Properties predicted by machine learning:

| Compound | Functional | Remark | Effective metal work function [eV] |
|---|---|---|---|
| amorphous Al2O3 with a FeNi overlayer, with 4.5 interfacial O atoms per nm² | ML-r²SCAN | a learned potential made the glass; this method failed a lab check | 5.3 |